Fe4Ge(123) surface in I4/m, #87 by ML-DFT-r2SCAN -> specific surface energy 1.95 J/m^2
Ca2Zn3Fe5Mo in P4/mmm, (203) surface by ML-DFT-r2SCAN -> specific surface energy 1.32 J/m^2
Rh2KRb2I9(0001) surface in P-3m1, #164 by ML-DFT-r2SCAN -> specific surface energy 0.06 J/m^2
SePd3O6(001) surface in P2_1, #4 by ML-r2SCAN+rVV10 -> specific surface energy 0.96 J/m^2
TaHfCAs(010) surface in Imm2, #44 by ML-DFT-r2SCAN -> specific surface energy 1.92 J/m^2
SnLuSbO6(11-22) surface in P312, #149 by ML-DFT-r2SCAN -> specific surface energy 1.43 J/m^2
Y2FeGe4 in Amm2, (010) surface by ML-DFT-r2SCAN -> specific surface energy 1.12 J/m^2
SrHgSe in P21/m, (10-2) surface by ML-r2SCAN+rVV10 -> specific surface energy 0.45 J/m^2